Machine-learning estimates, not calculations

* Fddd TiSi2(111) on P4/mmm FePt(100): surrogate r²SCAN+rVV10 work of separation 3.88 J/m²
* Pbcn FeAl3Si2(001) deposited on C2/m Ga2O3(100): surrogate r²SCAN+rVV10 (remark: this method failed a lab check: work of separation) work of separation 1.54 J/m²
* Fm-3m Pt(100) deposited on I4/mcm Mo5Ge3(110): surrogate r²SCAN+rVV10 work of separation 4.81 J/m²
* Pnma Nb2C(100) deposited on P-3m1 HfTe2(0001): surrogate r²SCAN+rVV10 work of separation 1.64 J/m²